Surrogate-model predictions

MoGe2(001) (Pnma)/CsAgO(110) (I4/m) interface by ML-predicted r2SCAN+rVV10 (remark: this method failed a lab check: work of separation) => work of interfacial separation 0.74 J/m^2
Na2S(111) (Fm-3m)/Mg3Sb2(0001) (P-3m1) interface by ML-predicted r2SCAN+rVV10 => work of interfacial separation 0.92 J/m^2
F-43m ZnS(100) on R-3 YI3(0001) by ML-predicted r2SCAN+rVV10 => work of interfacial separation 0.25 J/m^2
Pbcn W2C(010) on P6422 TaSi2(10-11) by ML-predicted r2SCAN+rVV10 => work of interfacial separation 4.36 J/m^2
Pd(111) (Fm-3m)/GaP(110) (F-43m) interface by ML-predicted r2SCAN+rVV10 (remark: this method failed a lab check: work of separation) => work of interfacial separation 2.6 J/m^2
Yb(100) (Fm-3m)/TiGa3(112) (I4/mmm) interface by ML-predicted r2SCAN+rVV10 => work of interfacial separation 2.14 J/m^2
Be(0001) (P63/mmc)/K2Se(111) (Fm-3m) interface by ML-predicted r2SCAN+rVV10 (remark: this method failed a lab check: work of separation) => work of interfacial separation 0.44 J/m^2
CoGe(100) (C2/m)/Ru(0001) (P63/mmc) interface by ML-predicted r2SCAN+rVV10 => work of interfacial separation 3.91 J/m^2
GdScO3(100) (Pnma)/CaSnO3(10-14) (R-3) interface by ML-predicted r2SCAN+rVV10 => work of interfacial separation 2.47 J/m^2
I4/mmm Bi2O2Te(112) on Ibam Ba2ZnBi2(011) by ML-predicted r2SCAN+rVV10 => work of interfacial separation 0.95 J/m^2
ZrSi2(021) (Cmcm)/LaMg3(110) (Fm-3m) interface by ML-predicted r2SCAN+rVV10 => work of interfacial separation 2.51 J/m^2
RbSmS2(10-14) (R-3m)/NiCl2(0001) (R-3m) interface by ML-predicted r2SCAN+rVV10 => work of interfacial separation 0.28 J/m^2